{"compound": "V(110) on MgAl2O4(001) (spinel structure)", "method": "ML-r2SCAN+rVV10", "remark": "this method failed a lab check", "work of separation [J/m^2]": 1.23}